{"formula": "MnTeCl₆", "sg": "No. 34", "xc": "ML-DFT-HSE06", "predicted bandgap energy [eV]": 3.2}
{"formula": "AgRbSiF₆", "sg": "No. 186", "xc": "ML-DFT-HSE06", "predicted bandgap energy [eV]": 5.6}
{"formula": "PuCa₃Te₄", "sg": "No. 123", "xc": "ML-DFT-HSE06", "predicted bandgap energy [eV]": 0.0}
{"formula": "Tl2Zn3Se4", "sg": "P-4m2", "xc": "ML-DFT-HSE06", "predicted bandgap energy [eV]": 1.3}
{"formula": "Al₅Sb₃Se₃", "sg": "No. 26", "xc": "ML-DFT-HSE06", "predicted bandgap energy [eV]": 1.8}
{"formula": "Ga3VO7", "sg": "C2", "xc": "ML-DFT-HSE06", "predicted bandgap energy [eV]": 4.4}
{"formula": "Sr₃Ba₉Ge₄O₄", "sg": "No. 221", "xc": "ML-GW (G0W0 from r2SCAN)", "predicted bandgap energy [eV]": 0.4}
{"formula": "La16Ti23CO72", "sg": "Cm", "xc": "ML-DFT-HSE06", "predicted bandgap energy [eV]": 4.4}